Task: estimate the ML-r2SCAN with HSE06 band edges result for Ti on Cd's site in CdZnSi2P4 (space group I-4) (remark: further charges may be stable).
Answer: ε(+1/0) − Ev 1.0 eV

Q: What does ML-HSE give for As_Se in ZrSe3 (zirconium triselenide) (space group P21/m) (remark: further charges may be stable)?
A: The ε(+1/0) − Ev is 0.1 eV.

Q: What does ML-HSE give for Te_P in Sr3P2 (strontium phosphide) (space group Ia-3) (remark: further charges may be stable)?
A: The ε(+1/0) − Ev is 2.0 eV.

Task: estimate the ML-r2SCAN with HSE06 band edges result for W_Ta in MgTa2O6 (magnesium tantalate) (space group P42/mnm) (remark: further charges may be stable).
Answer: ε(+1/0) − Ev 3.1 eV

Task: estimate the ML-r2SCAN with HSE06 band edges result for Mg_Ga in In3Ga3SiP7 (space group P-1) (remark: further charges may be stable).
Answer: ε(+1/0) − Ev 0.1 eV

Task: estimate the ML-HSE result for interstitial H in CuHg2AlS4 (space group I-4) (remark: further charges may be stable).
Answer: ε(+1/0) − Ev 1.3 eV

Task: estimate the ML-HSE result for V_O in MgSnSi2O6 (space group C2/c) (remark: further charges may be stable).
Answer: ε(+1/0) − Ev 1.9 eV

Q: What does ML-r2SCAN with HSE06 band edges give for O_N in Ca(N3)2 (calcium azide) (space group Fddd) (remark: further charges may be stable)?
A: The ε(+1/0) − Ev is 1.8 eV.

Q: What does ML-HSE give for Mg_Cu in KCu2NbSe4 (space group Ama2) (remark: further charges may be stable)?
A: The ε(+1/0) − Ev is 1.5 eV.

Q: What does ML-r2SCAN with HSE06 band edges give for V_S in K2Li2PuS4 (space group C2/m) (remark: further charges may be stable)?
A: The ε(+1/0) − Ev is 1.7 eV.

Q: What does ML-r2SCAN+rVV10 with HSE06 band edges give for Al_Mg in AgMg2GaTe4 (space group I-42m) (remark: further charges may be stable)?
A: The ε(+1/0) − Ev is 2.0 eV.

Task: estimate the ML-DD-RSH-CAM result for interstitial H in Rb2Se3 (space group Cmc21) (remark: further charges may be stable).
Answer: ε(+1/0) − Ev 1.1 eV